Predictions of a model fitted to DFT for materials that may not exist (not simulated directly)

[ML-r2SCAN with HSE06's shift] amorphous 73.4ZrO2-17.7La2O3-8.9Y2O3 (mol%) (remark: a learned potential made the glass; this method failed a lab check): estimated Tauc optical gap = 5.22 eV
[ML-r2SCAN with HSE06's shift] amorphous Ga70Zr30 oxide (remark: a learned potential made the glass; this method failed a lab check): estimated Tauc optical gap = 4.43 eV
[ML-r2SCAN with HSE06's shift] amorphous Al71Si22Hf7 oxynitride with 55% N (remark: a learned potential made the glass; this method failed a lab check): estimated Tauc optical gap = 4.33 eV
[ML-r2SCAN with HSE06's shift] amorphous 61.9SnO2-27.6GeO2-10.5Ga2O3 (mol%) (remark: a learned potential made the glass; this method failed a lab check): estimated Tauc optical gap = 2.60 eV
[ML-r2SCAN with HSE06's shift] amorphous Co54Al32Zn14 oxide (remark: a learned potential made the glass; this method failed a lab check): estimated Tauc optical gap = 3.91 eV
[ML-r2SCAN with HSE06's shift] a-Si21Ge19Sb19Se41 (remark: a learned potential made the glass; this method failed a lab check): estimated Tauc optical gap = 0.93 eV
[ML-r2SCAN with HSE06's shift] amorphous Ba49Ta29Ga16Ge6 oxide (remark: a learned potential made the glass; this method failed a lab check): estimated Tauc optical gap = 5.13 eV
[ML-r2SCAN with HSE06's shift] amorphous 58.7Al2O3-41.3MgO (mol%) (remark: a learned potential made the glass; this method failed a lab check): estimated Tauc optical gap = 5.16 eV
[ML-r2SCAN with HSE06's shift] amorphous Hf58Al42 oxynitride with 19% N (remark: a learned potential made the glass; this method failed a lab check): estimated Tauc optical gap = 4.25 eV
[ML-r2SCAN with HSE06's shift] amorphous Si65Mg35 oxynitride with 64% N (remark: a learned potential made the glass; this method failed a lab check): estimated Tauc optical gap = 4.75 eV
[ML-r2SCAN with HSE06's shift] amorphous 73.6HfO2-9.9La2O3-16.5SiO2 (mol%) (remark: a learned potential made the glass; this method failed a lab check): estimated Tauc optical gap = 5.67 eV
[ML-r2SCAN with HSE06's shift] amorphous 95HfO2-5TeO2 (mol%) (remark: a learned potential made the glass; this method failed a lab check): estimated Tauc optical gap = 4.91 eV
[ML-r2SCAN with HSE06's shift] a-N23Sn40Te37 (remark: a learned potential made the glass; this method failed a lab check): estimated Tauc optical gap = 0.63 eV
[ML-r2SCAN with HSE06's shift] a-Si0.64Al0.29B0.07O1.369N0.301 (remark: a learned potential made the glass; this method failed a lab check): estimated Tauc optical gap = 5.90 eV
[ML-r2SCAN with HSE06's shift] a-Si7Se93 (remark: a learned potential made the glass; this method failed a lab check): estimated Tauc optical gap = 1.53 eV
[ML-r2SCAN with HSE06's shift] a-P27Se28Te45 (remark: a learned potential made the glass; this method failed a lab check): estimated Tauc optical gap = 0.83 eV